Estimates from a network trained on simulations for known or invented materials (not simulated directly)

When Sc6GaSi3Ni8Sn2Pd4 (space group Amm2) is calculated with ML-DFT-r2SCAN, the C44 is 68 GPa.
When Cu5Al (space group Cmmm) is calculated with ML-DFT-r2SCAN, the C44 is 96 GPa.
We ran ML-DFT-r2SCAN on La8SrCa2 (space group C2/m) and found that its C44 is 15 GPa.
When BaSr2Ge3Se6O3 (space group P212121) is calculated with ML-DFT-r2SCAN, the C44 is 19 GPa.
When MnIn2Co2S6 (space group C2/m) is calculated with ML-DFT-r2SCAN, the C44 is 38 GPa.
We ran ML-r2SCAN+U and HSE06 on MnHfTiO6 (space group P42nm) and found that its C44 is 120 GPa.
When RbNiAsO4 (space group R-3) is calculated with ML-r2SCAN+U, the C44 is 22 GPa.
We ran ML-DFT-r2SCAN on YRh2Bi (space group I4/mmm) and found that its C44 is 42 GPa.
We ran ML-r2SCAN+U on tetragonal perovskite PbVO3 and found that its C44 is 44 GPa.
When Ca2Ni2Al3 (space group C2/m) is calculated with ML-DFT-r2SCAN, the C44 is 71 GPa.
When PaO3 (space group P63/mcm) is calculated with ML-r2SCAN+rVV10, the C44 is 33 GPa.
When Y10Ga3Bi3 (space group P-62m) is calculated with ML-DFT-r2SCAN, the C44 is 45 GPa.
When Mg3Cd2Fe12Ni18Ge30 (space group P3m1) is calculated with ML-DFT-r2SCAN, the C44 is 52 GPa.
We ran ML-DFT-r2SCAN on HfTiGe2Sb2 (space group P4mm) and found that its C44 is 72 GPa.
When Hf4AuFeC2 (space group P-6m2) is calculated with ML-DFT-r2SCAN, the C44 is 58 GPa.
We ran ML-r2SCAN+U on ZnV5O12 (space group P1) and found that its C44 is 41 GPa.
When Ag2CuSnTe4 (space group I-4) is calculated with ML-r2SCAN+rVV10, the C44 is 16 GPa.
When Rb6Si2O7 (space group P21/c) is calculated with ML-DFT-r2SCAN, the C44 is 19 GPa.
We ran ML-DFT-r2SCAN on Zr9N2In3 (space group F-43m) and found that its C44 is 50 GPa.
We ran ML-DFT-r2SCAN on Tm4CoGa3 (space group Pmm2) and found that its C44 is 45 GPa.
We ran ML-r2SCAN+rVV10 on Ba4YScBi2Sb2 (space group I4mm) and found that its C44 is 10 GPa.
We ran ML-DFT-r2SCAN on Ca4HfAlRu2O11 (space group Cmmm) and found that its C44 is 69 GPa.
We ran ML-DFT-r2SCAN on Al5Hf (space group P4/mmm) and found that its C44 is 56 GPa.
We ran ML-DFT-r2SCAN on Ag2ZnGa (space group P4/mmm) and found that its C44 is 38 GPa.
We ran ML-DFT-r2SCAN on HfSc3C2Sn2 (space group P3m1) and found that its C44 is 68 GPa.
We ran ML-DFT-r2SCAN on Ca2CrSnGe2Sb2O16 (space group P-3m1) and found that its C44 is 36 GPa.
We ran ML-r2SCAN+rVV10 on B5H3AgO3 (space group I-42m) and found that its C44 is 8 GPa.
We ran ML-r2SCAN+rVV10 on zinc hexafluoroantimonate (space group P-1) and found that its C44 is 22 GPa.
When HfPdAu2 (space group Pmmn) is calculated with ML-DFT-r2SCAN, the C44 is 61 GPa.
When La8IrPd2 (space group C2/m) is calculated with ML-DFT-r2SCAN, the C44 is 17 GPa.
We ran ML-DFT-r2SCAN on Mg3WRh4 (space group P4/mmm) and found that its C44 is 93 GPa.
When Rb3NaCr2O8 (space group P-3m1) is calculated with ML-DFT-r2SCAN, the C44 is 15 GPa.